# ML estimates for possibly hypothetical materials

compound & symmetry & functional & ε(0) \\
\hline
KGaAs$_4$F$_{14}$ & No. 8 & ML-r2SCAN meta-GGA & 7.0 \\
Ag$_2$GaBTe$_4$ & No. 5 & ML-HSE06 hybrid DFT & 11.1 \\